Machine-learning estimates, not calculations

* film of CuTe (001) on TbMg (100): estimated r²SCAN+rVV10 work of separation 2.2 J/m²
* P42/mnm TaO2(110) on R-3m SrSn2As2(0001): estimated r²SCAN+rVV10 work of separation 0.6 J/m²
* film of InGaSb2 (001) [zincblende (100)] on MgF2 (110): estimated r²SCAN+rVV10 work of separation 0.4 J/m²
* film of Li2CeP2 (0001) on La2O2S (0001): estimated r²SCAN+rVV10 work of separation 1.4 J/m²
* film of NdHg (100) on Au (111): estimated r²SCAN+rVV10 work of separation 2.9 J/m²
* film of WC (11-20) on YNi2 (111): estimated r²SCAN+rVV10 work of separation 4 J/m²
* film of β-Co (111) on Ca (111): estimated r²SCAN+rVV10 work of separation 2.6 J/m²
* film of PtAl (100) on YbPd (110): estimated r²SCAN+rVV10 work of separation 2.6 J/m²